ML estimates for possibly hypothetical materials (not first-principles results)

Calculations on tetragonal MoCeBa2O6 (I4/m) with ML-r2SCAN+U yield a valence band DOS mass of 11 mₑ.